Machine-learning estimates, not calculations

α-Al2O3, nearest-neighbor pair of interstitial Cu and Fe substituting for Al; ML-HSE06 (remark: shallow levels aren't counted); location of ε(+2/+1) above the valence band edge: 2.63 eV
bixbyite In2O3, Sc substituting for In next to Si at a site normally held by In; ML-estimated HSE06 (remark: shallow levels aren't counted); +2/+1 level, VBM-referenced: 0.52 eV
crystalline InGaZnO4, with Ga and Zn ordered in rows, As_In-W_In complex; ML-estimated HSE06 (remark: shallow levels aren't counted); position of the +2/+1 level above the VBM: 2.78 eV
wurtzite ZnO, S on the O sublattice adjacent to N substituting for O; ML-HSE06 (remark: shallow levels aren't counted); transition level for 0/-1 relative to the VBM: 1.61 eV